Machine-learning estimates, not calculations

| crystal | space group | case | theory | result |
|---|---|---|---|---|
| O3 Sc2 | No. 206 | vacancy-assisted diffusion of substitutional Hf on Sc sites, bixbyite, q = -2 | ML-predicted r2SCAN meta-GGA | migration barrier 3.22 eV |
| ordered Si0.5Ge0.5 | No. 216 | migration of the P interstitial, ordered zinc-blende, q = 0 | estimated HSE06 hybrid DFT | migration barrier 0.81 eV |
| α-quartz SiO2 | No. 154 | pair made of Fe on the Si site and F on the O site | ML-HSE06 hybrid DFT | pair binding energy (neutral defects, > 0 is attractive) 5.48 eV |
| sapphire (Al2O3) | - | pair made of a N interstitial and F on the O site | ML-HSE06 hybrid DFT | pair binding energy ((F_{O}-N_{i}) (q = +4) formed from F_{O} (q = +1) + N_{i} (q = +3), > 0 is attractive) -0.84 eV |